# Values estimated by a neural network

Si28H20F2HgCl8O2 (space group No. 2); ML-r2SCAN+rVV10; conduction-band effective mass: 1.43 m₀
Cs2SrU2O7 (space group I4/mmm); ML-r2SCAN+U; conduction-band effective mass: 4.2 m₀